Machine-learning estimates, not calculations

We ran ML-r²SCAN+rVV10 on Im-3m Ta(110) on Fm-3m ZrN(100) and found that its work of interfacial separation is 3.3 J/m².